{"compound": "Tl(0001) on YB-ended YB2(11−21) (aluminium diboride structure)", "method": "ML-r2SCAN+rVV10", "remark": "this method failed a lab check", "work of separation (WoS) [J m-2]": 1.45}